Output of a DFT surrogate for known or invented materials (not calculations):

ML-r2SCAN meta-GGA gives CoTa<sub>3</sub> (R-3m) a resistivity at 300 K of 44.8 μΩ cm. ML-DFT (PBEsol) predicts that Mn<sub>3</sub>IrN (Pm-3m) has a resistivity at 300 K of 51 μΩ cm. ML-r2SCAN meta-GGA gives Ca<sub>3</sub>Sc<sub>3</sub>Fe<sub>3</sub>Co (Amm2) a resistivity at 300 K of 82 μΩ cm. ML-r2SCAN meta-GGA gives triclinic TcCa2B4C12N8 (No. 1) a resistivity at 300 K of 49 μΩ cm.